Approximate values: calculated results with some random noise added.

Turning to V_Si-mediated Se_Si diffusion in elemental silicon (q = +1, unpaired electrons: 1) (remark: The lowest form's or the saddle's largest moves, in the smaller cell and then in HSE06, add up to over 0.8 Å, so HSE06's value is less sure), the approximate DFT (r2SCAN) E_mig for 3D diffusion amounts to 2.2 eV.
The approximate hybrid DFT (HSE06) data give the E_mig for 3D diffusion for interstitial vanadium diffusion in germanium (q = +1, unpaired electrons: 4) as 0.58 eV.
When N_i diffusion in bixbyite scandium sesquioxide (q = +3) is treated with approximate DFT (r2SCAN), the E_mig for 3D diffusion is 0.3 eV.
Result for Ag_i diffusion in orthorhombic yttrium(III) fluoride (q = +1), approximate hybrid DFT (HSE06) level, migration energy along [0 1 0]: about 0.25 eV.
Modelling K_i diffusion in rutile tin(IV) oxide (q = +1) with approximate hybrid DFT (HSE06), one finds that the migration energy along [0 0 1] is about 0.1 eV.
We report the approximate DFT (r2SCAN) migration energy along [0 0 1] for Cl_i diffusion in zircon-type hafnium(IV) silicate (q = +1) (remark: The lowest form's or the saddle's largest moves, in the smaller cell and then in HSE06, add up to over 0.8 Å, so HSE06's value is less sure) as 0.48 eV.
The short answer is that the approximate hybrid DFT (HSE06) 2D migration barrier in the (0 0 1) plane for V_Be-mediated Zn_Be diffusion in wurtzite beryllium monoxide (q = -2) is about 1.0 eV.
Going by approximate hybrid DFT (HSE06), the E_mig for 3D diffusion for As migration by the interstitial mechanism in ZnS (F-43m, zinc-blende, charge +1) should be 0.9 eV.
The approximate DFT (r2SCAN) functional places the E_mig for 3D diffusion for Ag migration by the vacancy mechanism in Mo (Im-3m, bcc, on Mo's site, paired with a vacancy of Mo) at about 1.88 eV.
Using approximate hybrid DFT (HSE06), we find that the migration energy along [0 1 0] for B_i diffusion in orthorhombic yttrium(III) fluoride (q = +3) is about 1.76 eV.
Using approximate DFT (r2SCAN), we find that the 2D migration barrier in the (0 0 1) plane for V_Al-mediated Zn_Al diffusion in aluminium nitride (q = -4) (remark: The guest and the vacancy have formal charges of one sign, so they may repel, and be kept together only by the definition) is about 2.16 eV.
